These calculated values have been blurred a little, so none is exact.

Based on approximate HSE06, the band offset shift (Si − Si0.75Ge0.25) for N substituting for Ge or Si at the Si/Si0.75Ge0.25(001) interface (areal density 1.66 × 10¹⁴ cm⁻²) (remark: another sort of site lies lower; the alloy is an ordered stand-in; a nearly equal site gives another shift) is estimated at -0.1 eV.
The change in the band discontinuities ΔE_v and ΔE_c (AlAs minus GaAs) that approximate r²SCAN assigns to Sc in place of Al or Ga at the interface of AlAs on GaAs(001) (1.56×10¹⁴ per cm²) is 0.05 eV.
Approximate HSE06 | Fe incorporated on Ga or In sites at the In0.25Ga0.75As/GaAs(001) heterojunction interface (areal density 1.56 × 10¹⁴ cm⁻²) | change in the band discontinuities ΔE_v and ΔE_c (In0.25Ga0.75As minus GaAs) | 0.01 eV
At the approximate HSE06 level, the band offset shift (Ge − Si) for Sn in place of Ge or Si at the interface of Ge on Si(110) (1.59×10¹⁴ per cm²) is about -0.01 eV.
